Machine-learning estimates for materials that may not exist (not calculations)

compound & method & remark & result \\
\hline
hexagonal BaAgP (10-10) on cubic Si (100) & ML-r2SCAN+rVV10 with HSE06 band edges & - & valence-band offset (film minus the substrate) 0.38 eV \\
a-Hf16.9Al16.1B9.3O28.8N28.8 & ML-r²SCAN & a learned potential made the glass & dielectric constant κ (static) 14.6 \\